Estimated by a model fitted to DFT

{"formula": "Hf3Te2(001)/RuAs2(010) interface", "xc": "surrogate r2SCAN+rVV10", "remark": "this method failed a lab check: work of separation", "ideal work of separation [J m⁻²]": 0.41}
{"formula": "Ca(111)/OsO2(101) interface", "xc": "surrogate r2SCAN+rVV10", "remark": "this method has passed no lab check, and failed one on pairs that react", "ideal work of separation [J m⁻²]": 3.07}
{"formula": "Cu(111)/Mg-terminated KMgF3(001) interface", "xc": "surrogate r2SCAN+rVV10", "remark": "this method failed a lab check: a work of adhesion's change between two substrates", "ideal work of separation [J m⁻²]": 0.47}
{"formula": "Pm-3m BaSnO3(110) on Cmcm DyCl3(010)", "xc": "surrogate r2SCAN+rVV10", "ideal work of separation [J m⁻²]": 0.39}